Properties predicted by machine learning for known or invented materials:

* (001)-oriented Au5Ba7 surface [C2/m]: ML-RPBE adsorption energy of COOH by RPBE -1.47 eV
* (101)-oriented Au5Cu3 surface [P4/mmm]: ML-DFT-r2SCAN adsorption energy of Cl by r2SCAN -0.81 eV